According to ML-r2SCAN, a CaCu2GeS4(101) slab (I-42m, No. 121) has a specific surface energy of 0.49 J/m^2. According to ML-r2SCAN, a ScPaC2(01-12) slab (R-3m, No. 166) has a specific surface energy of 1.30 J/m^2. According to ML-r2SCAN, an Y3Cr5C9N21(10-11) slab (R3m, No. 160) has a specific surface energy of 0.92 J/m^2. According to ML-r2SCAN+rVV10, a CaNdTe2(001) slab (P4/nmm, No. 129) has a specific surface energy of 0.50 J/m^2. According to ML-r2SCAN, the (011) surface of Li2Si2O5 (P21/c) has a specific surface energy of 0.88 J/m^2. At the ML-r2SCAN+rVV10 level, a CaH4P2O6(101) slab (P-1, No. 2) shows a specific surface energy of 0.38 J/m^2. At the ML-r2SCAN level, a ScNiAl(110) slab (Pnma, No. 62) shows a specific surface energy of 1.70 J/m^2. At the ML-r2SCAN level, a PtAu2Zn(10-10) slab (P-3, No. 147) shows a specific surface energy of 1.15 J/m^2. At the ML-r2SCAN level, a Zr4CuN2(010) slab (Cmcm, No. 63) shows a specific surface energy of 2.14 J/m^2. At the ML-r2SCAN level, an ErFePt(011) slab (Imma, No. 74) shows a specific surface energy of 1.79 J/m^2. According to ML-r2SCAN+rVV10, a SbTlSe3(201) slab (Pnma, No. 62) has a specific surface energy of 0.30 J/m^2. According to ML-r2SCAN, the (010) surface of Al5AsS6 (P-1) has a specific surface energy of 0.40 J/m^2.